Machine-learning estimates, not calculations

titanium (0001) deposited on Ca-terminated calcium stannate (010) (orthorhombic perovskite structure) by ML-predicted r2SCAN+rVV10 (remark: this method failed a lab check: a work of adhesion's change between two substrates) → work of separation 2.09 J/m²
hexagonal tungsten diselenide (0001) with a L12 ScRh3 (111) overlayer by ML-predicted r2SCAN+rVV10 (remark: this method failed a lab check: work of separation) → work of separation 1.55 J/m²
trigonal CaMg2As2 (0001) with a cubic magnesium selenide (100) overlayer by ML-predicted r2SCAN+rVV10 → work of separation 0.67 J/m²
P63/mmc Zn(10-10) on Pm-3m NdCd(110) by ML-predicted r2SCAN+rVV10 → work of separation 1.86 J/m²
orthorhombic YCuS2 (100) with an ε-GaSe (0001) overlayer by ML-predicted r2SCAN+rVV10 → work of separation 0.26 J/m²
cementite-type Cr3C (001) with a rutile-type ruthenium dioxide (101) overlayer by ML-predicted r2SCAN+rVV10 → work of separation 5.2 J/m²
monoclinic bismuth diselenide (10-1) with a hexagonal ruthenium (10-10) overlayer by ML-predicted r2SCAN+rVV10 (remark: this method failed a lab check: work of separation) → work of separation 2.92 J/m²
trigonal lanthanum oxysulfide (01-11) with a tetragonal ditantalum boride (101) overlayer by ML-predicted r2SCAN+rVV10 (remark: this method failed a lab check: work of separation) → work of separation 1.99 J/m²